# Values estimated by a neural network for materials that may not exist

With ML-DFT-r2SCAN, we obtain for orthorhombic Zn3Si2GeS6O3 [No. 19] (temperature: 300 K) a median relaxation time τ of the heat carriers of 38.8 ps.
With ML-DFT-r2SCAN, we obtain for Mg6TiO8 [Fm-3m] (at 300 K) a median relaxation time τ of the heat carriers of 6.9 ps.
With ML-DFT-r2SCAN, we obtain for hexagonal BeMoC2 [No. 186] (temperature: 300 K) a median relaxation time τ of the heat carriers of 18.6 ps.
With ML-r2SCAN+U, we obtain for BiCoSeO6 [P-31c] (at 300 K) a median relaxation time τ of the heat carriers of 8.0 ps.
With ML-r2SCAN+U, we obtain for hexagonal Na2TiF6 (disodium hexafluorotitanate) [No. 186] (temperature: 300 K) a median relaxation time τ of the heat carriers of 1.91 ps.
With ML-DFT-r2SCAN, we obtain for hexagonal Nd3NiInS7 [No. 173] (temperature: 300 K) a median relaxation time τ of the heat carriers of 12.5 ps.
Calculations on SrCrF6 [C2/c] (at 300 K) with ML-DFT-r2SCAN yield a median relaxation time τ of the heat carriers of 1.73 ps.
With ML-DFT-r2SCAN, we obtain for monoclinic YLa3O6 [No. 11] (temperature: 300 K) a median relaxation time τ of the heat carriers of 6.7 ps.